Estimated by a model fitted to DFT

Formula & Symmetry & System & Theory & Remark & Result \\
\hline
monoclinic ZrO$_2$ & #14 & nearest-neighbor Mn$_{Zr}$–H$_{i}$ pair & surrogate HSE06 hybrid DFT & shallow levels aren't counted & (2+/+) CTL above the VBM 0.86 eV \\
4H-SiC & #186 & nearest-neighbor Al$_{Si}$–Sn$_{C}$ pair & ML-estimated HSE06 hybrid DFT & shallow levels aren't counted & (+/0) CTL above the VBM 0.9 eV \\
α-GaN & - & nearest-neighbor Cl$_{N}$–In$_{Ga}$ pair & surrogate HSE06 hybrid DFT & shallow levels aren't counted & (2+/0) CTL above the VBM 2.89 eV \\
cubic diamond (C) & - & nearest-neighbor Te$_{C}$–Na$_{i}$ pair & surrogate HSE06 hybrid DFT & shallow levels aren't counted & (+/0) CTL above the VBM 4.76 eV \\
alpha-quartz SiO$_2$ & - & nearest-neighbor Al$_{Si}$–Li$_{Si}$ pair & ML-estimated HSE06 hybrid DFT & shallow levels aren't counted & (3−/4−) CTL above the VBM 5.43 eV \\
diamond cubic Si & Fd-3m & Ag on Si's site next to interstitial Na & ML-HSE06 hybrid DFT & shallow levels aren't counted & (−/2−) CTL above the VBM 1.14 eV \\
HfO$_2$ & #29 & nearest-neighbor W$_{Hf}$–Y$_{Hf}$ pair & ML-predicted HSE06 hybrid DFT & shallow levels aren't counted & (−/2−) CTL above the VBM 4.97 eV \\
bixbyite In$_2$O$_3$ & - & nearest-neighbor S$_{O}$–S$_{O}$ pair & surrogate HSE06 hybrid DFT & shallow levels aren't counted & (6+/4+) CTL above the VBM 0.43 eV \\
wurtzite BeO & #186 & nearest-neighbor N$_{O}$–V$_{Be}$ pair & estimated HSE06 hybrid DFT & shallow levels aren't counted & (3+/2+) CTL above the VBM 0.79 eV \\
anatase TiO2 & I41/amd & vacancy of Ti next to interstitial vanadium (V, which isn't a vacancy) & ML-HSE06 hybrid DFT & shallow levels aren't counted & (−/2−) CTL above the VBM 3.33 eV \\
α-Al$_2$O$_3$ & - & nearest-neighbor Li$_{Al}$–Li$_{Al}$ pair & ML-HSE06 hybrid DFT & shallow levels aren't counted & (+/0) CTL above the VBM 0.6 eV \\
h-BN & P63/mmc & Si on N's site next to Sn on B's site & surrogate HSE06 hybrid DFT & shallow levels aren't counted & (4+/3+) CTL above the VBM 0.1 eV \\
HfZrO$_4$ & #7 & nearest-neighbor Sr$_{Zr}$–Ti$_{Hf}$ pair, an ordered alloy & estimated HSE06 hybrid DFT & shallow levels aren't counted & (3−/4−) CTL above the VBM 5.44 eV \\
HfSiO$_4$ & #141 & nearest-neighbor Hf$_{O}$–Ni$_{Si}$ pair & surrogate HSE06 hybrid DFT & shallow levels aren't counted & (3+/2+) CTL above the VBM 2.43 eV \\
2H-MoS$_2$ & - & nearest-neighbor Mg$_{Mo}$–Mg$_{Mo}$ pair & ML-predicted HSE06 hybrid DFT & shallow levels aren't counted & acceptor ionization energy (0/−) 0.37 eV \\
B1 MgO & - & nearest-neighbor B$_{Mg}$–K$_{i}$ pair & ML-predicted HSE06 hybrid DFT & shallow levels aren't counted & acceptor ionization energy (0/−) 6.07 eV \\
zinc-blende GaAs & F-43m & F on As's site next to Zr on Ga's site & estimated HSE06 hybrid DFT & shallow levels aren't counted & (+/−) CTL above the VBM 0.92 eV \\
A-type La$_2$O$_3$ & - & nearest-neighbor Nb$_{La}$–Si$_{La}$ pair & surrogate HSE06 hybrid DFT & shallow levels aren't counted & (3+/2+) CTL above the VBM 3.7 eV \\
zinc-blende AlAs & #216 & nearest-neighbor Te$_{As}$–Ti$_{Al}$ pair & ML-predicted HSE06 hybrid DFT & shallow levels aren't counted & (+/0) CTL above the VBM 1.4 eV \\
wurtzite AlN & P63mc & Sr on Al's site next to Zr on Al's site & estimated HSE06 hybrid DFT & shallow levels aren't counted & (2+/+) CTL above the VBM 0.37 eV \\
cubic Sc2O3 & Ia-3 & Li on Sc's site next to interstitial Fe & estimated HSE06 hybrid DFT & shallow levels aren't counted & acceptor ionization energy (0/−) 3.32 eV \\
monoclinic Ga$_2$O$_3$ & - & nearest-neighbor Ca$_{Ga}$–P$_{Ga}$ pair & estimated HSE06 hybrid DFT & shallow levels aren't counted & (+/−) CTL above the VBM 4.04 eV \\
rhombohedral perovskite LaAlO$_3$ & - & nearest-neighbor La$_{Al}$–Re$_{Al}$ pair & ML-predicted HSE06 hybrid DFT & shallow levels aren't counted & acceptor ionization energy (0/−) 4.63 eV \\